Learned estimates of DFT results for known or invented materials:

1. La<sub>3</sub>Sc<sub>5</sub>Zn<sub>9</sub>InPd [#164]: ML-r2SCAN meta-GGA plasma energy 2.55 eV
2. Ta<sub>2</sub>WN<sub>3</sub> [#189]: ML-r2SCAN meta-GGA plasma energy 4.04 eV
3. NbRhP<sub>2</sub> [#62]: ML-r2SCAN meta-GGA plasma energy 3.13 eV
4. Fe3Mo5N8 [C2/m]: ML-r2SCAN meta-GGA plasma energy 2.08 eV
5. MnRh<sub>2</sub>Cu [#123]: ML-r2SCAN meta-GGA plasma energy 4.52 eV
6. Rh<sub>2</sub>FeOs [#225]: ML-r2SCAN meta-GGA plasma energy 4.56 eV
7. Pd<sub>2</sub>PtCu<sub>2</sub>Cd<sub>2</sub> [#115]: ML-r2SCAN meta-GGA plasma energy 5.94 eV
8. Ga<sub>6</sub>Cu<sub>9</sub>Pt [#160]: ML-r2SCAN meta-GGA plasma energy 5.63 eV
9. SrPt2ZnGe [I-4m2]: ML-r2SCAN meta-GGA plasma energy 5.21 eV
10. Cr<sub>4</sub>Al<sub>13</sub>Ge<sub>4</sub> [#216]: ML-r2SCAN meta-GGA plasma energy 1.55 eV
11. Zr<sub>2</sub>RhGe [#11]: ML-r2SCAN meta-GGA plasma energy 3.40 eV
12. BaNi<sub>2</sub>Ga<sub>2</sub> [#14]: ML-r2SCAN meta-GGA plasma energy 2.33 eV